Crystal & Space group & Case & Theory & Remark & Result \\
\hline
scandium oxysulfide & P6$_{3}$/mmc & scandium-site yttrium & ML-HSE06 & further charges may be stable & ε(+1/0) − E$_{v}$ 0.01 eV \\
mercury bismuth oxide HgBiO$_{3}$ & C2 & (001) face & ML-r²SCAN & - & ionization potential (IP) 5.79 eV \\
VAu$_{2}$/CdTe(001) & - & - & ML-r2SCAN with HSE06 band edges & this method failed a lab check & n-type SBH 0.44 eV \\
NbGe$_{2}$/AlN(0001) & - & - & ML-r2SCAN with HSE06 band edges & this method failed a lab check & n-type SBH 2.59 eV \\
In$_{0.0625}$Ga$_{0.9375}$As$_{0.875}$Sb$_{0.125}$/In$_{0.875}$Ga$_{0.125}$As$_{0.6875}$P$_{0.3125}$ interface grown on InAs$_{0.75}$P$_{0.25}$(001) & - & - & ML-HSE06+SOC & this method failed a lab check & barrier height for holes going from In$_{0.0625}$Ga$_{0.9375}$As$_{0.875}$Sb$_{0.125}$ to In$_{0.875}$Ga$_{0.125}$As$_{0.6875}$P$_{0.3125}$ 0.41 eV \\
amorphous In–Al–Ge–Se (19 at.% In, 14 at.% Al, 8 at.% Ge and 59 at.% Se) & - & - & ML-r²SCAN & a learned potential made the glass & total dielectric constant (electronic + ionic) 14.2 \\
N$_{12}$OP$_{6}$Zn$_{4}$ & I$\bar{4}$3m & oxygen-site carbon & ML-r2SCAN with HSE06 band edges & further charges may be stable & ε(+1/0) − E$_{v}$ 0.76 eV \\
CaCu2Ga2 & I4/mmm & (110) surface & ML-r²SCAN & - & surface energy 1.07 J/m² \\
lithium iron vanadium oxide LiFeV$_{2}$O$_{7}$ & C2 & (210) face & ML-r2SCAN+U & - & surface energy 0.70 J/m² \\
Ge$_{0.96875}$Sn$_{0.03125}$/Si$_{0.78125}$Sn$_{0.21875}$ interface grown on Si$_{0.96}$Ge$_{0.04}$(001) & - & - & ML-HSE06+SOC & this method failed a lab check & barrier height for electrons going from Ge$_{0.96875}$Sn$_{0.03125}$ to Si$_{0.78125}$Sn$_{0.21875}$ -0.38 eV \\
CsGaHSb & C2 & - & ML-r²SCAN & - & r2SCAN-calculated ε$_{inf}$ 7.50 \\
RuGa$_{2}$ intermetallic & Fddd & gallium-site beryllium, optimal growth conditions for forming the defect & ML-r2SCAN with HSE06 band edges & further charges may be stable & defect formation energy at mid-gap -0.03 eV \\
Al$_{6}$Cu$_{3}$FeGa$_{6}$Pt$_{2}$ & I4/mmm & - & ML-r²SCAN & - & plasma frequency ω$_{p}$ 4.79 eV \\
amorphous Sr-Si-O-N (cation ratio Sr:Si = 63:37, N/(N+O) = 0.32) & - & - & an ML model of a learned potential & - & density 3.99 g/cm3 \\
Hf$_{2}$Au$_{2}$Al intermetallic & Cmmm & (Au_Hf + Hf_Au) defect complex, charge: 0 & ML-r²SCAN & - & total energy change on exchanging the positions of two nearby atoms 1.79 eV \\
zirconium & P6/mmm & dilute Co impurity & ML-r²SCAN & - & E$_{sol}$ relative to the pure solute element 0.89 eV \\
MgTa6O16 & I-4m2 & - & ML-HSE06 & - & predicted bandgap 4.30 eV \\
CsRbLi4Mg3Cd6As8 & P-1 & - & ML-HSE06 & - & predicted bandgap 1.11 eV \\
LaAuCu2 & P4/mmm & La and Au on each other's sites, charge: 0 & ML-r²SCAN & - & total energy change on exchanging the positions of two nearby atoms 1.95 eV \\
a-HfO$_{2}$ covered by crystalline Zn$_{3}$Hf, interfacial oxygen 2 nm⁻² & - & - & ML-r²SCAN & a learned potential made the glass; this method failed a lab check & metal gate effective work function 3.83 eV \\
zirconium tin selenide Zr$_{3}$Sn$_{2}$Se$_{8}$ & C2/m & zirconium-site niobium, optimal growth conditions for forming the defect & ML-r2SCAN+rVV10 with HSE06 band edges & further charges may be stable & defect formation energy at mid-gap 0.54 eV \\
bilayer Ta$_{3}$SI$_{7}$ & - & - & ML-r2SCAN+rVV10 & this method failed a lab check & ideal work of separation 0.262 J/m² \\
La$_{5}$N$_{6}$P & C2/m & - & ML-r²SCAN & - & predicted bandgap 0.29 eV \\
Hg$_{2}$La$_{10}$Sc$_{5}$Se$_{18}$Y & Immm & - & ML-r²SCAN & - & K$_{0}$ 65 GPa \\
orthorhombic OsAs$_{2}$(010)/rhombohedral BaGeF$_{6}$(01$\bar{1}$2) junction, lattice match 2 & - & - & ML-r2SCAN+rVV10 & this method failed a lab check & work of separation W$_{sep}$ 0.29 J/m² \\
Al$_{4}$AuCaGa$_{3}$Mg$_{4}$ & Cmc2$_{1}$ & (Au_Mg + Mg_Au) defect complex, charge: 0 & ML-r²SCAN & - & total energy change on exchanging the positions of two nearby atoms 0.77 eV \\
GaHNaP & P3m1 & - & ML-r²SCAN & - & hole effective mass 0.62 m_e \\
barium platinum sulfide BaPtS$_{2}$ & Cmcm & temperature: 300 & ML-r2SCAN+rVV10 & - & mean κ$_{lat}$ at room temperature with no phonon–isotope scattering (r2SCAN phonon BTE) 2.42 W/mK \\
Ag$_{3}$F$_{3}$O$_{3}$W & R3 & - & ML-HSE06 & - & predicted bandgap 3.32 eV \\
InN$_{2}$Nb$_{4}$Si & P$\bar{6}$m2 & - & ML-r²SCAN & - & G 89 GPa \\
yttrium magnesium nickel germanide Y$_{2}$MgNi$_{6}$Ge$_{6}$ & P6/mmm & - & ML-r²SCAN & - & K$_{0}$ 129 GPa \\
magnesium rhodium phosphide MgRh$_{6}$P$_{4}$ & P$\bar{6}$m2 & - & ML-r²SCAN & - & electrical resistivity at 300 K 82 μΩ cm \\